Rough figures, taken from calculations and perturbed at random

Formula, Space group, Case, Theory, (0/2−) defect level above the top of the valence band [eV]
orthorhombic hafnium oxide, Pca2₁, N(O)–F(O) complex, approximate HSE06 hybrid DFT, 5.89